| crystal | symmetry | system | functional | remark | result |
|---|---|---|---|---|---|
| LaNi2Sb | R-3m, #166 | - | ML-HSE | - | estimated E_g 0.00 eV |
| PbMgS2 | R-3m, #166 | - | ML-r²SCAN | - | electron effective mass m* 0.32 m₀ |
| I4/mmm SrGa4(112) on P-1 Nb2Se9(001) | - | - | ML-r²SCAN+rVV10 with HSE06 band edges | this method failed a lab check | Φ_Bn 0.66 eV |
| Al2O3–MgO–SiO2 glass (34.2 mol% Al2O3, 55 mol% MgO, 10.7 mol% SiO2) | - | - | ML-r²SCAN | a learned potential made the glass | E_form -3.00 eV per atom |
| La2InAlTa2O10 | C2/c, #15 | - | ML-r²SCAN | - | high-frequency dielectric constant ε_∞ (r2SCAN) 4.50 |
| Na4U2SiGeO12 | P-1, #2 | - | ML-r²SCANh | - | static dielectric constant κ 9.8 |
| P-43m Cu3NbSe4(110) on Fm-3m AgCl(110) | - | - | ML-r²SCAN+rVV10 | this method failed a lab check | interface separation energy 0.85 J m⁻² |
| amorphous Fe65B23Ta12 | - | - | ML-r²SCAN | a learned potential made the glass | mass density (ρ) 9.13 g/cm³ |
| SrMgPbO4 | Imm2, #44 | - | ML-r²SCAN+rVV10 | - | effective mass (holes) 2.43 m₀ |
| KCdBSe3 | P-1 | - | ML-r²SCANh | - | electronic part of the relative permittivity (ε_el) 4.45 |
| Na3CaTiH4Ir3 | Fdd2, #43 | - | ML-r²SCAN | without LO-TO splitting | highest Γ-point phonon frequency 1599 1/cm |
| Mo2SnO | P63/mmc | (10-10) surface | ML-r²SCAN | - | surface energy γ 0.95 J m⁻² |
| single-layer TiS3/Hf(0001) | - | - | ML-r²SCAN+rVV10 | - | work of separation without relaxation 6.54 J m⁻² |
| single-layer MoSi2N4/Nb(110) | - | - | ML-r²SCAN+rVV10 with HSE06 band edges | this method failed a lab check | Φ_Bn 0.06 eV |
| Pb5TeS4 | I4/m, #87 | - | ML-HSE | - | estimated E_g 0.97 eV |
| SrCa2As2 | P-3m1 | - | ML-HSE | - | G 23.4 GPa |